Estimated by a model fitted to DFT

We ran ML-r2SCAN+rVV10 on Mo₃Ga(110) grown on WC(11-20) and found that its W_sep is 5.17 J/m2.

We ran ML-r2SCAN+rVV10 on Fd-3m Ti2C(100) on Fddd TiGe2(010) and found that its W_sep is 2.6 J/m2.

We ran ML-r2SCAN+rVV10 on Ge(110) grown on La₂Si₂O₇(011) and found that its W_sep is 0.6 J/m2.

We ran ML-r2SCAN+rVV10 on NiSi(011) grown on CdO(100) (remark: this method failed a lab check: work of separation) and found that its W_sep is 2.41 J/m2.